ML estimates (not simulated directly):

With ML-r2SCAN meta-GGA, we obtain for Ac4La8Te3Se6N6 (C2/c) a hole mass of 1.06 m_e.
Calculations on Sr2C7O16 (R-3) with ML-r2SCAN meta-GGA yield a hole mass of 16.8 m_e.
With ML-r²SCAN+U, we obtain for Ba2YU6AlO21 (P21) a hole mass of 48 m_e.
Calculations on Rb2CsLaBr6 (P2_1/c) with ML-r²SCAN+rVV10 yield a hole mass of 14.9 m_e.
With ML-r²SCAN+rVV10, averaged at 300 K, we obtain for Cd2SeS (R3m) a mean hole mass of 0.79 mₑ.
With ML-r²SCAN+rVV10, we obtain for TlInTeH2 (R-3m) a hole mass of 0.40 m_e.
With ML-r2SCAN meta-GGA, we obtain for Mg3As2F (C2/c) a hole mass of 0.79 m_e.
Calculations on SrTa2Se6 (C2/c) with ML-r2SCAN meta-GGA yield a hole mass of 0.81 m_e.
With ML-r²SCAN+rVV10, we obtain for (NH4)2Pu4N12 (P-4) a hole mass of 6.1 m_e.
Calculations on Rb2Ag2HfS4 (C222) with ML-r²SCAN+rVV10 yield a hole mass of 1.08 m_e.
With ML-r2SCAN meta-GGA, we obtain for Ta2CoRhSn2 (Pm) a hole mass of 1.26 m_e.
With ML-r²SCAN+U, we obtain for Fr2MnF6 (Fm-3m) a hole mass of 15.2 m_e.
With ML-r2SCAN meta-GGA, we obtain for KLuSi2As2O10 (C2/c) a hole mass of 5.8 m_e.
Calculations on InO(OH) (R3m) with ML-r²SCAN+U+rVV10 yield a hole mass of 2.50 m_e.
With ML-r2SCAN meta-GGA, we obtain for CaSeO3 (P2_1/c) a hole mass of 4.6 m_e.
Calculations on PbPO2Cl (P2_12_12_1) with ML-r2SCAN meta-GGA yield a hole mass of 2.71 m_e.
Calculations on CaCd(CO3)2 (R-3) with ML-r²SCAN+rVV10, averaged at 300 K yield a mean hole mass of 3.17 mₑ.
Calculations on Sr9Sn3Br8F16 (Pba2) with ML-r²SCAN+rVV10 yield a hole mass of 1.98 m_e.
With ML-r²SCAN+rVV10, we obtain for AlOSCl3 (P2_1/c) a hole mass of 12.1 m_e.
Calculations on Ca2ZnO2I2 (I4/mmm) with ML-r²SCAN+rVV10 yield a hole mass of 0.73 m_e.
With ML-r²SCAN+U, we obtain for BaCaCoBiO5 (Pnma) a hole mass of 2.74 m_e.
Calculations on PtP2S6 (C2) with ML-r²SCAN+rVV10 yield a hole mass of 1.46 m_e.
With ML-r2SCAN meta-GGA, we obtain for MgTlZnGaF10 (P2_12_12) a hole mass of 8.3 m_e.
Calculations on Pu5Si2Hg3O20 (C2/m) with ML-r²SCAN+U yield a hole mass of 5.4 m_e.